Please note that all values here are machine-learned estimates of the indicated method's results, not actual calculations or measurements. Some random noise has been added.

The ML-predicted r²SCAN number for the relaxed film-substrate work of separation of Cr(110) on La2O3(0001) (A-type sesquioxide type) with 3.7e14 atoms/cm² of Mg between them (remark: not checked against measurements) is 0.7 J/m².
Density functional theory with ML-predicted HSE06 puts the binding energy (positive if bound) for neutral defects for a defect pair of interstitial manganese and cobalt replacing boron in cubic boron arsenide at about 1.7 eV.
This section concerns the Al-on-Si substitution at the boundary between Si(111) and a film of HfGe (remark: an idealized interface), whose interface segregation energy (referenced to the dopant inside the semiconductor, negative if the best interface site attracts it) in ML-predicted r²SCAN is about -1.5 eV.
We report the ML-predicted HSE06 binding energy (positive if they attract) (between neutral defects) for the Ca–Zn complex (Ca_{Sr}–Zn_{Ti}) in tetragonal STO as 0.5 eV.
What does ML-predicted HSE06 give for the E_bind for neutral pair from neutral constituents (positive means attraction) of an Ag–H defect pair (Ag_Zn–H_O) in wurtzite ZnO (P63mc, No. 186)? 1.9 eV.
ML-predicted HSE06 | a titanium–tellurium defect pair (Ti(i)–Te(C)) in 4H-silicon carbide | pairing energy (neutral pair from neutral constituents, energy cost of separating the pair) | 0.0 eV
